| Formula | Space group | Functional | Rms Fermi velocity [×10⁵ m/s] |
|---|---|---|---|
| Ca3 Np2 Pa1 Se6 | R3m, No. 160 | ML-r2SCAN+rVV10 | 2.5 |
| As3 Ca2 In1 Ni4 | Pmma, No. 51 | ML-r²SCAN | 3.8 |
| Al1 Au1 Zr6 | I4/mmm, No. 139 | ML-r²SCAN | 3.2 |
| Al1 Pt3 Rh1 Zn2 Zr1 | I4mm, No. 107 | ML-r²SCAN | 6.2 |
| Mg4IrPtSn2 | P-6m2 | ML-r²SCAN | 10 |
| La3 Tl5 | Cmcm, No. 63 | ML-r²SCAN | 3.3 |
| Au8 Pd1 Y3 | R3m, No. 160 | ML-r²SCAN | 4.5 |
| Ca2 Cu7 Ni3 | P2/m, No. 10 | ML-r²SCAN | 4.7 |
| Ag3 Bi4 Pd1 Sr2 | P-4m2, No. 115 | ML-r2SCAN+rVV10 | 6.5 |
| Al1 La2 O1 Zr1 | P4/mmm, No. 123 | ML-r²SCAN | 4.1 |
| Rh2ZnPd3 | Pmc21 | ML-r²SCAN | 2.4 |
| Au4 Sn1 Ti1 Zn2 | P4/mmm, No. 123 | ML-r²SCAN | 6.4 |
| Ti2VMoPt4 | R3m | ML-r²SCAN | 3.2 |
| Sr2Ni4SbGe3 | P-4m2 | ML-r²SCAN | 4.8 |
| B6 Mn1 Ta2 Ti2 | Cmmm, No. 65 | ML-r²SCAN | 3.7 |
| Ag1 Si1 Sn4 | R-3m, No. 166 | ML-r²SCAN | 10 |
| Al1 Pd2 Ti4 Zr1 | R-3m, No. 166 | ML-r²SCAN | 2.3 |
| Eu1 La2 Te4 | P2/m, No. 10 | ML-r2SCAN+rVV10 | 1.4 |
| C20 Cl20 F6 O4 Sb1 Se12 | P-1, No. 2 | ML-r2SCAN+rVV10 | 1.7 |
| As3 Pd9 Sb1 Se6 | R3, No. 146 | ML-r²SCAN | 3.3 |
| Ag1 P2 Zn2 | P4/mbm, No. 127 | ML-r²SCAN | 5.6 |
| Hg1 Pd8 Zn2 | C2/m, No. 12 | ML-r²SCAN | 4.4 |
| Ge2 Ni1 Ru1 Y2 | Pmc2₁, No. 26 | ML-r²SCAN | 2.7 |
| Al4 Ir1 Li7 Ni4 | P6₃/mmc, No. 194 | ML-r²SCAN | 5.1 |
| Cr1 Ni4 Ti1 | P4₂/mmc, No. 131 | ML-r²SCAN | 2.4 |
| CuAmOTe | P4/nmm | ML-r²SCAN | 1.7 |
| Ba3 In2 Sn9 | Immm, No. 71 | ML-r²SCAN | 6.2 |
| Y4MgIn2GaTe4Se3 | R3m | ML-r2SCAN+rVV10 | 4.3 |
| Ga6 Ni21 Ru3 Se2 | C2/m, No. 12 | ML-r²SCAN | 1.9 |
| RbKTe2Bi2 | Imm2 | ML-r2SCAN+rVV10 | 9 |
| Li4Zn2Sn | R-3m | ML-r²SCAN | 9 |
| Mg6Nb5Ge | Immm | ML-r²SCAN | 3.6 |